Machine-learning estimates, not calculations

surrogate r2SCAN+rVV10 gives hexagonal Cd(10-10) grown on hexagonal Nb2AlC(0001) a W_sep of 3.5 J m⁻².